Estimated by a model fitted to DFT

[surrogate HSE06] m-HfO2, Hf on the O sublattice as a nearest neighbour of N substituting for O (remark: shallow levels aren't counted): transition level above valence band (+5/+3) = 2.44 eV